Approximate values from a learned model for possibly hypothetical materials.

Compound; Space group; System; Theory; Remark; Result
trigonal Ba3Hf9O2; P-3m1; neutral Hf monovacancy (V_Hf), Hf-rich; ML-DFT-r2SCAN; -; formation energy 1.8 eV
Fm-3m NaF(100) on R-3m BaGeF6(11-20), fit 2; -; -; ML-r²SCAN+rVV10 with HSE06 band edges; -; valence offset (film less substrate) 1.4 eV
hexagonal Ba3N2Sb2Sr3; P63/mmc; substitutional Y impurity at the Ba site (Y_Ba); ML-r²SCAN+rVV10 with HSE06 band edges; further charges may be stable; transition level above valence band (+1/0) 1.4 eV
monoclinic Nb4PdSe12Zn2 (20-1); C2/m; -; ML-r²SCAN+rVV10; -; surface energy 0.2 J/m2
Na3P(0001) on a GaP(110) substrate; -; -; ML-r²SCAN+rVV10; this method failed a lab check; work of separation 0.6 J/m²
GaSb/In0.375Al0.625As0.5P0.5 on AlAs0.4375P0.5625(110); -; -; ML-HSE06 + spin-orbit coupling; this method failed a lab check; electron barrier from the first layer into the second 0.1 eV
Si(110)/Zn2SnO4(100) [spinel (110)]; -; -; ML-r²SCAN+rVV10 with HSE06 band edges; -; valence offset (film less substrate) 2.2 eV
orthorhombic Ir2Te2Zr7 (001); Imm2; -; ML-RPBE; -; adsorption energy of S by RPBE -3.4 eV
VMn2Al5; I4/mmm; (101) surface; an ML model of the study of adsorption in HSE06+D4 (starting from r²SCAN's structures); -; adsorption energy of H by HSE06+D4 -0.7 eV
orthorhombic LiSe2W; Fmmm; -; ML-DFT-r2SCAN; -; bulk modulus 74 GPa
tetragonal IrNiSr2; P4mm; -; ML-r²SCAN+rVV10; -; plasma frequency 2.8 eV
hexagonal Al2GaO6; P6/mmm; -; ML-r²SCAN+rVV10; -; predicted band gap 0.0 eV